Estimates for ideal, clean interfaces

compound, theory, remark, W_sep [J/m^2]
α-V3S(100) on a hexagonal MnAs(10-10) substrate, ML-estimated r2SCAN+rVV10, -, 2.53
hexagonal NiAs(10-10) on a rhombohedral MoB2(01-12) substrate, ML-estimated r2SCAN+rVV10, -, 2.32
V(110) in contact with AlF3(10−10), ML-estimated r2SCAN+rVV10, this method failed a lab check: a work of adhesion's change between two substrates, 1.41
cubic ScAs(100) on a hexagonal Ti(10-10) substrate, ML-estimated r2SCAN+rVV10, -, 2.56